Surrogate-model predictions for possibly hypothetical materials (not first-principles results).

compound, space group, method, remark, volume scaling exponent of the magnetic moment
C5H3CuN5Se2, C2/c, ML-r2SCAN+rVV10, -, 0.1
tetragonal Sn2FeNi5, "I4/mmm, tetragonal", ML-r²SCAN, -, 0.7
monoclinic NbCrO5, "C2, monoclinic", ML-r2SCAN+U, -, 0.4
rhombohedral Rh2SnNi2Mn7, "R-3m, rhombohedral", ML-r²SCAN, -, 0.6
tetragonal RuMgPF, "P4/nmm, tetragonal", ML-r²SCAN, -, 2.7
orthorhombic PtRuCoNb, "Pmmm, orthorhombic", ML-r²SCAN, -, 2.3
orthorhombic IrRuZrSc, "Amm2, orthorhombic", ML-r²SCAN, -, 5.6
MnInVF6, C2, ML-r2SCAN+U, -, 0.0
hexagonal Ir5B4, "P6_3/mmc, hexagonal", ML-r²SCAN, -, 4.2
triclinic PdNiF5, "P-1, triclinic", ML-r2SCAN+U, -, 0.0
Fe3CoN, Pm-3m, ML-r²SCAN, -, 0.5
VRuRh5Ir, Immm, ML-r²SCAN, -, 8.6
hollandite-type Cr4RbO8, -, ML-r2SCAN+U, -, 0.4
tetragonal Au6NiMg, "P4/mmm, tetragonal", ML-r²SCAN, -, 5.0
cubic NiGeCr4S8, "F-43m, cubic", ML-r²SCAN, -, 0.6
trigonal ordered MnSe1.5S0.5, "P-3m1, trigonal", ML-r2SCAN+rVV10, -, 0.3
tetragonal Fe9Tl9O16, "P-42m, tetragonal", ML-r²SCAN, -, 0.1
hexagonal GaNiDy3Se7, "P6_3, hexagonal", ML-r²SCAN, 4f moments left out, 0.2
monoclinic CuBaSb2O7, "P2_1/c, monoclinic", ML-r²SCAN, -, 0.1
CrAu8Ga2, Pm, ML-r²SCAN, -, 0.3
IrPdFeGa, F-43m, ML-r²SCAN, -, 0.4
cubic Cu2CaLi9, "F-43m, cubic", ML-r²SCAN, -, 0.0
monoclinic HfIrCoTa, "P2_1, monoclinic", ML-r²SCAN, -, 2.1